Surrogate-model predictions

compound & theory & remark & work of separation [J m⁻²] \\
\hline
P21/m PbTi3O7(001) on C2221 Y3TaO7(110) & ML-estimated r2SCAN+rVV10 & - & 2.09 \\
V$_3$S(110)/Nb$_3$B$_4$(001) interface & ML-estimated r2SCAN+rVV10 & - & 4.88 \\
Sb(01$\bar{1}$5)/Au(110) interface & ML-estimated r2SCAN+rVV10 & - & 1.35 \\
NbAs$_2$(001)/NbTe$_4$(111) interface & ML-estimated r2SCAN+rVV10 & - & 1.97 \\
Hf(0001) in contact with MnP-type NiSi(011) & ML-estimated r2SCAN+rVV10 & this method has passed no lab check, and failed one on pairs that react & 4.25 \\
LaTaO$_4$(001)/SiGe(110) interface & ML-estimated r2SCAN+rVV10 & - & 1.1 \\
YIr$_2$(100)/Zr$_2$Si(101) interface & ML-estimated r2SCAN+rVV10 & - & 4.46 \\
Au(111)/Ta$_5$Ge$_3$(101) interface & ML-estimated r2SCAN+rVV10 & - & 3.12 \\
V$_2$MoO$_8$(010)/Rb$_2$CaH$_4$(001) interface & ML-estimated r2SCAN+rVV10 & - & 0.48 \\
Mg(0001)/YPt$_2$(110) interface & ML-estimated r2SCAN+rVV10 & - & 2.72 \\
Fe(110)/Sr$_2$GeSe$_4$(100) interface & ML-estimated r2SCAN+rVV10 & this method failed a lab check: work of separation & 1.18 \\
R-3m NaLuS2(10-14) on Cc Ga2Se3(010) & ML-estimated r2SCAN+rVV10 & - & 0.65 \\